Machine-learning estimates for real and hypothetical materials (not calculations).

Calculations on La12CrGa4SeO2 [Pmn21] with ML-r²SCAN+rVV10 yield a mean sound speed of 2.22 km/s.
With ML-r²SCAN+rVV10, we obtain for Na$_{2}$CsSb [Fm$\bar{3}$m, no. 225] a mean sound speed of 1.97 km/s.
Calculations on La3Gd2Y5Rh5Au5 [P1] with ML-r2SCAN yield a mean sound speed of 1.80 km/s.
With ML-r²SCAN+rVV10, we obtain for NbSc$_{2}$B$_{4}$ [Imm2, no. 44] a mean sound speed of 6.52 km/s.
With ML-r²SCAN+rVV10, we obtain for ZrSnSe4 [P2/m] a mean sound speed of 1.91 km/s.
Calculations on GaPt$_{5}$Ca$_{6}$ [Cmmm, no. 65] with ML-r2SCAN yield a mean sound speed of 2.10 km/s.
With ML-r2SCAN, we obtain for GaSm$_{3}$C [Pm$\bar{3}$m, no. 221] a mean sound speed of 3.09 km/s.
Calculations on ZnRu$_{3}$Mn$_{4}$ [R$\bar{3}$m, no. 166] with ML-r2SCAN yield a mean sound speed of 3.30 km/s.
With ML-r2SCAN, we obtain for Mo$_{2}$Ni$_{27}$Cu$_{3}$Co$_{6}$Ce$_{3}$ [Pnma, no. 62] a mean sound speed of 3.29 km/s.
Calculations on Te$_{3}$H$_{4}$SeO$_{14}$ [Amm2, no. 38] with ML-r2SCAN yield a mean sound speed of 2.81 km/s.
Calculations on ZrNb2Al4 [I4/mmm] with ML-r2SCAN yield a mean sound speed of 4.68 km/s.
With ML-r2SCAN, we obtain for Al$_{3}$TaSc$_{2}$ [P6$_{3}$/mmc, no. 194] a mean sound speed of 4.30 km/s.